Surrogate-model predictions

| Formula | Symmetry | System | Functional | Result |
|---|---|---|---|---|
| wurtzite GaN | P63mc | Ga–Ge defect pair (Ga_i–Ge_Ga) | ML-estimated hybrid DFT (HSE06) | binding energy (positive if they attract) (Ge_Ga(+1) + Ga_i(+1) → Ge_Ga–Ga_i(+2)) -0.23 eV |
| alpha-quartz SiO2 | - | K–Zn defect pair (K_i–Zn_Si) | ML-hybrid DFT (HSE06) | binding energy (positive if they attract) (between neutral defects) 7.47 eV |
| monoclinic HfO2 | P21/c | vanadium interstitial defect adjacent to Si on the Hf site | estimated hybrid DFT (HSE06) | binding energy (positive if they attract) (Si_Hf(0) + vanadium_i(+2) → Si_Hf–vanadium_i(+2)) 1.26 eV |
| diamond cubic Si | Fd-3m | C–Be defect pair (C_Si–Be_Si) | estimated hybrid DFT (HSE06) | binding energy (positive if they attract) (Fermi level at the valence band's top) 0.15 eV |
| beta-Ga2O3 | C2/m | Cl–Be defect pair (Cl_i–Be_Ga) | ML-estimated hybrid DFT (HSE06) | binding energy (positive if they attract) (Be_Ga(-1) + Cl_i(+1) → Be_Ga–Cl_i(0)) 1.45 eV |
| 4H-SiC | P63mc | vanadium on the Si site adjacent to Sb on the Si site | ML-predicted hybrid DFT (HSE06) | binding energy (positive if they attract) (Sb_Si(+1) + vanadium_Si(+1) → Sb_Si–vanadium_Si(+2)) -0.33 eV |
| 2H-WSe2 | P63/mmc | Mo on W's site next to Re on W's site | estimated hybrid DFT (HSE06) | binding energy (positive if they attract) (Mo_W(0) + Re_W(+1) → Mo_W–Re_W(+1)) -0.16 eV |
| β-Si3N4 | P63/m | Ga on Si's site next to a vacancy of N | estimated hybrid DFT (HSE06) | binding energy (positive if they attract) (Ga_Si(-1) + v_N(0) → Ga_Si–v_N(-1)) 0.99 eV |
| HfZrO4 | Pc | Hf–Mg defect pair (Hf_i–Mg_Zr), ordered alloy structure | estimated hybrid DFT (HSE06) | binding energy (positive if they attract) (between neutral defects) 8.27 eV |
| Cu2O | Pn-3m | Ca on Cu's site next to Ca on Cu's site | estimated hybrid DFT (HSE06) | binding energy (positive if they attract) (Ca_Cu(+1) + Ca_Cu(+1) → Ca_Cu–Ca_Cu(+2)) -0.15 eV |
| zircon (ZrSiO4) | - | Fe–W defect pair (Fe_i–W_Si) | ML-hybrid DFT (HSE06) | binding energy (positive if they attract) (W_Si(0) + Fe_i(+1) → W_Si–Fe_i(+1)) 0.74 eV |
| alpha-Al2O3 | R-3c | Fe on Al's site next to a vacancy of Al | ML-hybrid DFT (HSE06) | binding energy (positive if they attract) (between neutral defects) 1.02 eV |
| zinc blende GaAs | - | Ti–Li defect pair (Ti_Ga–Li_Ga) | ML-hybrid DFT (HSE06) | binding energy (positive if they attract) (Li_Ga(-2) + Ti_Ga(+1) → Li_Ga–Ti_Ga(-1)) 0.71 eV |
| c-In2O3 | - | S–N defect pair (S_O–N_O) | ML-hybrid DFT (HSE06) | binding energy (positive if they attract) (N_O(-1) + S_O(0) → N_O–S_O(-1)) 0.15 eV |
| C | Fd-3m | Cl–P defect pair (Cl_i–P_C) | estimated hybrid DFT (HSE06) | binding energy (positive if they attract) (Fermi level at the valence band's top) -1.18 eV |
| tetragonal SrTiO3 | I4/mcm | Fe on Ti's site next to La on Ti's site | ML-hybrid DFT (HSE06) | binding energy (positive if they attract) (between neutral defects) 0.42 eV |